{"formula": "SrAuPtPd", "sg": "F4̄3m, cubic", "xc": "ML-r²SCAN", "volume-specific absorption cross-section σ_abs/V of a small sphere in H₂O (400–700 nm) [μm²/μm³]": 19.4}
{"formula": "Si₂RhPt", "sg": "Amm2, orthorhombic", "xc": "ML-r²SCAN", "figure of merit ρ_0λ [×10⁻¹⁶ Ω m²]": 19.1}
{"formula": "FeNpO4", "sg": "Cmcm", "case": "(021) surface", "xc": "ML-r2SCAN+U", "predicted energy gap at the surface [eV]": 0.97}
{"formula": "SnPbPo₂", "sg": "R3̄m, rhombohedral", "xc": "ML-r²SCAN", "birefringence δ": 0.030}
{"formula": "ZrH₅C₂PO₃", "sg": "C2, monoclinic", "xc": "ML-r2SCAN+rVV10 and r2SCAN", "electron polaron binding energy [meV]": 227}
{"formula": "In₂PtMg₃Sc₃", "sg": "P6̄2m, hexagonal", "xc": "ML-r²SCAN", "spectral width of the hyperbolic regime [eV]": 0.000}
{"formula": "Ho₂SrS₄", "sg": "Pnma, orthorhombic", "xc": "ML-r2SCAN+rVV10", "energy offset between the first and second valence bands [eV]": 0.044}
{"formula": "Cd₂Hg₂OBr₆", "sg": "P2/c, monoclinic", "case": "for T = 300 K", "xc": "ML-r²SCAN", "phonon thermal conductivity [W/m-K]": 0.44}